Bi$_{2}$SrSe$_{4}$ (R-3m), Sn at the Bi position (Sn$_{\mathrm{Bi}}$), in the growth limit that most favours this defect by ML-r2SCAN+rVV10 with HSE06 band edges (remark: further charges may be stable) => formation energy (E$_{F}$ = E$_{g}$/2) 0.32 eV
Cu$_{2}$CdMoTe$_{2}$S$_{2}$ (C2), missing Te atom (V$_{\mathrm{Te}}$) by ML-r2SCAN with HSE06 band edges (remark: further charges may be stable) => ε(0/-) − E$_{v}$ 0.75 eV
FeRh$_{6}$In$_{3}$ (P2$_{1}$/m) by ML-r²SCAN => ħω_p 2.70 eV
a-SiO$_{2}$/a-HfO$_{2}$ interface with ZrO_x interlayer (Zr dose 3.6×10¹⁴ cm⁻²) by ML-r²SCAN (remark: a learned potential made the glass; this method failed a lab check; the HfO2 is largely crystalline) => ΔVt -0.091 V